Task: estimate the ML-r2SCAN+rVV10 result for BeAlAsTe in No. 31.
Answer: formation energy from the elements -0.51 eV atom⁻¹

Q: What does ML-r2SCAN+U give for Pr₂WO₆ in No. 5?
A: The formation energy from the elements is -3.22 eV atom⁻¹.